Machine-learning estimates, not calculations

[estimated r2SCAN+rVV10] cubic HfW2 (110) on a tetragonal CdZnTe2 (112) [zincblende (110)] substrate (remark: this method failed a lab check: work of separation): work of separation per unit area = 2.27 J/m^2
[estimated r2SCAN+rVV10] cerium (001)/silicon carbide (10−10) (4H type) (remark: this method failed its lab check): interface separation energy = 3.54 J/m^2
[estimated r2SCAN+rVV10] orthorhombic chromium monoboride (010) on a monoclinic arsenic telluride (100) substrate (remark: this method failed a lab check: work of separation): work of separation per unit area = 3.12 J/m^2
[estimated r2SCAN+rVV10] Pm-3m MgAu(111) on Pa-3 PdSb2(111): work of separation per unit area = 2.36 J/m^2